ML-HSE06 + spin-orbit coupling predicts that the InP/ZnMgSe (6.25% Zn) heterojunction, strained to InP (001) (remark: this method failed a lab check) has a conduction band offset of Zn0.0625Mg0.9375Se with respect to InP of 0.7 eV.
ML-HSE06 + spin-orbit coupling gives the AlGaSb (43.75% Al)/In0.5Al0.5As0.75Sb0.25 heterojunction, strained to GaSb (110) (remark: this method failed a lab check) a conduction band offset of In0.5Al0.5As0.75Sb0.25 with respect to Al0.4375Ga0.5625Sb of -0.7 eV.
ML-HSE06 + spin-orbit coupling predicts that the CdMgS (12.5% Cd)/CdS heterojunction, strained to InP (110) (remark: this method failed a lab check) has a conduction band offset of CdS with respect to Cd0.125Mg0.875S of -1.0 eV.
ML-HSE06 + spin-orbit coupling predicts that the AlSb/In0.25Al0.75As0.3125P0.6875 heterojunction, strained to GaAs (001) (remark: this method failed a lab check) has a conduction band offset of In0.25Al0.75As0.3125P0.6875 with respect to AlSb of 0.1 eV.
ML-HSE06 + spin-orbit coupling gives AlAs0.3125Sb0.6875/In0.6875Ga0.3125P on GaAs(001) (remark: this method failed a lab check) a conduction band offset of In0.6875Ga0.3125P with respect to AlAs0.3125Sb0.6875 of 0.0 eV.
ML-HSE06 + spin-orbit coupling gives the InAlSb (18.75% In)/AlGaSb (81.25% Al) heterojunction, strained to In0.875Al0.125As (110) (remark: this method failed a lab check) a conduction band offset of Al0.8125Ga0.1875Sb with respect to In0.1875Al0.8125Sb of 0.1 eV.
ML-HSE06 + spin-orbit coupling gives the In0.375Ga0.625As0.5625P0.4375/Ge heterojunction, strained to Si0.25Ge0.75 (001) (remark: this method failed a lab check) a conduction band offset of Ge with respect to In0.375Ga0.625As0.5625P0.4375 of 0.1 eV.
ML-HSE06 + spin-orbit coupling gives the In0.125Al0.125Ga0.75Sb/AlSb heterojunction, strained to InAs (110) (remark: this method failed a lab check) a conduction band offset of AlSb with respect to In0.125Al0.125Ga0.75Sb of 0.3 eV.
ML-HSE06 + spin-orbit coupling gives the InAlAs (75% In)/AlAsSb (75% Sb) heterojunction, strained to In0.625Al0.375As (001) (remark: this method failed a lab check) a conduction band offset of AlAs0.25Sb0.75 with respect to In0.75Al0.25As of 0.8 eV.
ML-HSE06 + spin-orbit coupling gives the SiSn (3.125% Sn)/SiGe (84.375% Ge) heterojunction, strained to Si0.75Ge0.25 (001) (remark: this method failed a lab check) a conduction band offset of Si0.15625Ge0.84375 with respect to Si0.96875Sn0.03125 of 0.4 eV.
ML-HSE06 + spin-orbit coupling gives the In0.0625Al0.9375As0.6875P0.3125/GaAsSb (6.25% Sb) heterojunction, strained to In0.1875Al0.8125As (001) (remark: this method failed a lab check) a conduction band offset of GaAs0.9375Sb0.0625 with respect to In0.0625Al0.9375As0.6875P0.3125 of -0.2 eV.
ML-HSE06 + spin-orbit coupling predicts that the InGaAs (18.75% In)/InAlP (50% In) heterojunction, strained to AlP (001) (remark: this method failed a lab check) has a conduction band offset of In0.5Al0.5P with respect to In0.1875Ga0.8125As of -0.1 eV.
ML-HSE06 + spin-orbit coupling predicts that In0.875Ga0.125As/Al0.375Ga0.625Sb on InP(001) (remark: this method failed a lab check) has a conduction band offset of Al0.375Ga0.625Sb with respect to In0.875Ga0.125As of 1.1 eV.
ML-HSE06 + spin-orbit coupling gives GaAs0.125Sb0.875/AlAs0.5Sb0.5 on GaP0.3125Sb0.6875(001) (remark: this method failed a lab check) a conduction band offset of AlAs0.5Sb0.5 with respect to GaAs0.125Sb0.875 of 0.1 eV.
ML-HSE06 + spin-orbit coupling predicts that In0.5625Al0.4375As/In0.125Al0.875P0.75Sb0.25 on InP(001) (remark: this method failed a lab check) has a conduction band offset of In0.125Al0.875P0.75Sb0.25 with respect to In0.5625Al0.4375As of 0.1 eV.
ML-HSE06 + spin-orbit coupling predicts that the In0.1875Ga0.8125As0.5625P0.4375/AlGaAs (6.25% Al) heterojunction, strained to AlAs0.75P0.25 (001) (remark: this method failed a lab check) has a conduction band offset of Al0.0625Ga0.9375As with respect to In0.1875Ga0.8125As0.5625P0.4375 of 0.0 eV.
ML-HSE06 + spin-orbit coupling gives the Hg0.5Mg0.5S0.8125Se0.1875/InAlAs (50% In) heterojunction, strained to In0.5Al0.5As (001) (remark: this method failed a lab check) a conduction band offset of In0.5Al0.5As with respect to Hg0.5Mg0.5S0.8125Se0.1875 of 0.6 eV.
ML-HSE06 + spin-orbit coupling gives the MgZnO (18.75% Mg)/In0.125Al0.5Ga0.375N heterojunction, strained to GaN (0001) (remark: this method failed a lab check) a conduction band offset of In0.125Al0.5Ga0.375N with respect to Mg0.1875Zn0.8125O of 0.3 eV.
ML-HSE06 + spin-orbit coupling gives the AlGaAs (12.5% Al)/GaAsSb (43.75% Sb) heterojunction, strained to Al0.1875Ga0.8125As (001) (remark: this method failed a lab check) a conduction band offset of GaAs0.5625Sb0.4375 with respect to Al0.125Ga0.875As of 0.1 eV.
ML-HSE06 + spin-orbit coupling predicts that In0.75Al0.25P0.8125Sb0.1875/In0.75Al0.25P on In0.2Ga0.8As(110) (remark: this method failed a lab check) has a conduction band offset of In0.75Al0.25P with respect to In0.75Al0.25P0.8125Sb0.1875 of 0.1 eV.
ML-HSE06 + spin-orbit coupling predicts that the ZnO/AlGaN (18.75% Al) heterojunction, strained to AlN (10−10) (remark: this method failed a lab check) has a conduction band offset of Al0.1875Ga0.8125N with respect to ZnO of 0.6 eV.
ML-HSE06 + spin-orbit coupling gives the InGaAs (6.25% In)/AlGaAs (12.5% Al) heterojunction, strained to AlAs (001) (remark: this method failed a lab check) a conduction band offset of Al0.125Ga0.875As with respect to In0.0625Ga0.9375As of 0.2 eV.
ML-HSE06 + spin-orbit coupling predicts that AlAs0.5Sb0.5/In0.875Al0.125P on InP(110) (remark: this method failed a lab check) has a conduction band offset of In0.875Al0.125P with respect to AlAs0.5Sb0.5 of -0.5 eV.
ML-HSE06 + spin-orbit coupling predicts that the SiGe (34.375% Ge)/SiGe (87.5% Ge) heterojunction, strained to Si0.5Ge0.5 (001) (remark: this method failed a lab check) has a conduction band offset of Si0.125Ge0.875 with respect to Si0.65625Ge0.34375 of 0.4 eV.